| compound | space group | case | method | remark | result |
|---|---|---|---|---|---|
| crystalline Zr3ScN4 on amorphous HfO2 | - | - | ML-r²SCAN | a learned potential made the glass; this method failed a lab check | effective workfunction Φ_eff 3.40 eV |
| Rb₂UO₄ (rubidium uranium oxide) | Cmmm | - | ML-r²SCAN | - | E_f -2.77 eV/atom |
| BaZn2P2 | P-3m1 | - | ML-r²SCAN | - | r2SCAN-BTE orientationally averaged lattice thermal conductivity at 300 K in the isotopically pure limit 5.6 W/(m·K) |
| Mg₂ZnS₃ (magnesium zinc sulfide) | Cc | - | ML-r²SCAN | - | optical dielectric constant 4.26 |
| film of Ti₃Pt on β-Ga₂O₃(100) | - | - | ML-r²SCAN | - | interfacial energy γ -3.31 J m-2 |
| CaMgCrNi₂Ge₆ (11-20) surface | P-3m1 | - | ML-RPBE | - | DFT-RPBE OH adsorption energy -0.92 eV |
| CaAl₂Si₂ (calcium aluminum silicide) | Pnma | - | ML-r2SCAN+rVV10 | - | shear modulus of elasticity 41.0 GPa |
| ZnNiTiO₄ (zinc nickel titanium oxide) | Imma | - | ML-r2SCAN+U and HSE06 | - | static dielectric constant 37.1 |
| BL ReTe₂ | - | - | ML-r2SCAN+rVV10 | this method failed a lab check | interlayer separation energy 0.338 J m-2 |
| film of NbRh on 6H-SiC(000-1) | - | - | ML-r²SCAN | - | interfacial energy γ 0.87 J m-2 |
| Zn₃TeS₂ | Immm | vacant sulfur site (VS) | ML-HSE | further charges may be stable | (+1/0) defect level above the top of the valence band 0.79 eV |
| Na₂Ca(PO₄)F | Pnma | - | ML-r²SCAN | - | optical dielectric constant 2.37 |
| Sc₆Mn₂Al₂S₇O₇ | Cm | - | ML-r²SCAN | - | bulk modulus K 107 GPa |
| BaRa7Ni4O12 | P2/m | - | ML-r²SCAN | - | E_f -2.13 eV/atom |
| Al₀.₂₅Ga₀.₇₅As₀.₆₈₇₅P₀.₃₁₂₅/GaAs₁₋ₓPₓ (x = 0.0625), pseudomorphic on GaAs(001) | - | - | ML-HSE06 + SOC | this method failed a lab check | valence band discontinuity ΔEv (positive if higher in Al₀.₂₅Ga₀.₇₅As₀.₆₈₇₅P₀.₃₁₂₅) -0.22 eV |
| MgV₂O₆ (magnesium vanadium oxide) | Pbcn | vacant vanadium site (Va_V) | ML-HSE | further charges may be stable | (+1/0) defect level above the top of the valence band 0.90 eV |
| intermetallic HfIn₂ | P6₃/mmc | interstitial indium (Inᵢ) diffusion, path: the easiest | ML-r2SCAN on a learned potential's paths | - | diffusion barrier 0.40 eV |
| Ca-terminated CaZrO₃(010) (orthorhombic perovskite type)–Ba(110) interface | - | - | ML-r2SCAN+rVV10 with HSE06 band edges | - | electron barrier height 0.79 eV |
| GeNbTe3 | P3m1 | - | ML-r²SCAN | - | estimated energy gap 0.00 eV |
| LaZrAs (lanthanum zirconium arsenide) | P4/nmm | neutral vacant arsenic site (VAs), As-rich conditions | ML-r²SCAN | - | E_form 4.77 eV |
| AgScSe₂ (silver scandium selenide) | P-3m1 | nitrogen on the selenium site (NSe) | ML-HSE | further charges may be stable | (0/-1) defect level above the top of the valence band 0.00 eV |
| WN₂ (tungsten nitride) | P6₃/mmc | - | ML-r²SCAN | - | static dielectric constant 16.6 |
| NiScGaO₄ (nickel scandium gallium oxide) | Imma | (101) surface, from the bulk band edges | ML-HSE | - | valence band maximum below the vacuum level 4.92 eV |
| BaMo₃Se₃ (barium molybdenum selenide) | P6₃/m | - | ML-PBEsol + SOC | - | resistivity ρ at 300 K 84 micro-ohm cm |
| amorphous C53Si35B9O3 at 2.249 g/cm³ | - | - | ML-r²SCAN | a learned potential made the glass | static k value 10.7 |
| AlGe₂P | R3m | - | ML-r2SCAN+rVV10 | without LO-TO splitting | ω_max(Γ) 436 cm⁻¹ |
| amorphous Si53Al31Ba16 oxide | - | - | ML-r2SCAN with HSE06's shift | a learned potential made the glass; this method failed a lab check | estimated Tauc band gap 6.45 eV |
| BaSi(PO₄)₂ | C2/m | - | ML-r²SCAN | - | optical dielectric constant 2.74 |
| BaSF | C2/m | - | ML-r2SCAN+rVV10 | without LO-TO splitting | ω_max(Γ) 482 cm⁻¹ |
| cubic Pu₂O₃ | - | Pu_O–O_Pu double antisite, charge: 0 | ML-r²SCAN | - | defect formation energy E_form of a closely spaced antisite pair 8.83 eV |
| TaN-terminated TaN(11−21) (ε-TaN structure)–NiAl(110) interface | - | - | ML-r2SCAN+rVV10 | this method failed a lab check | work of separation (WoS) 2.71 J m-2 |
| intermetallic HfTaPt₄ (100) surface | C2/m | - | ML-r²SCAN | - | meta-GGA (r2SCAN) adsorption energy for *H -0.61 eV |